Estimates from a network trained on simulations for possibly hypothetical materials.

With ML-HSE06, we obtain for H vacancy in Ca2(CrO4)(OH)2 in I-4m2 (remark: further charges may be stable) an acceptor level (-1/0) above Ev of 2.15 eV.
Calculations on PtTe2 on AlGaSb2(001) with ML-r2SCAN yield an interfacial energy of 0.43 J/m².